Surrogate-model predictions

ML-DFT-r2SCAN gives Asᵢ migration in monoclinic HfO₂ (charge state +5) a migration barrier of 2.87 eV.
ML-predicted DFT-HSE06 predicts that a nitrogen–platinum defect pair (Nᵢ–Pt_C) in 4H-SiC has a pairing energy for (Pt_C-Nᵢ) (q = 0) formed from Pt_C (q = 0) + Nᵢ (q = 0) (> 0 is attractive) of 1.7 eV.
estimated DFT-HSE06 predicts that a lithium–oxygen defect pair (Liᵢ–O_N) in wurtzite GaN (P6₃mc) has a pairing energy for (O_N-Liᵢ) (q = +2) formed from O_N (q = +1) + Liᵢ (q = +1) (> 0 is attractive) of -0.55 eV.
estimated DFT-HSE06 gives a tellurium–hafnium defect pair (Te_P–Hf_In) in zinc-blende InP a pairing energy for neutral pair from neutral constituents (> 0 is attractive) of -0.4 eV.
estimated DFT-r2SCAN predicts that Sᵢ migration in zinc-blende ZnTe (charge state +2) has a migration barrier of 0.93 eV.
ML-estimated DFT-HSE06 predicts that a fluorine–nitrogen defect pair (Fᵢ–N_O) in tetragonal rutile SnO₂ has a pairing energy for (N_O-Fᵢ) (q = +2) formed from N_O (q = +2) + Fᵢ (q = 0) (> 0 is attractive) of 1.84 eV.
ML-predicted DFT-HSE06 gives Sr on Ti's site next to Zn on Ti's site in rutile TiO2 (P42/mnm) a pairing energy for (Sr_Ti-Zn_Ti) (q = 0) formed from Sr_Ti (q = 0) + Zn_Ti (q = 0) (> 0 is attractive) of 0.81 eV.
estimated DFT-HSE06 predicts that a fluorine–gold defect pair (Fᵢ–Au_Si) in zinc-blende Si₀.₅Ge₀.₅ (F4̄3m) (an ordered alloy) has a pairing energy for neutral pair from neutral constituents (> 0 is attractive) of 0.99 eV.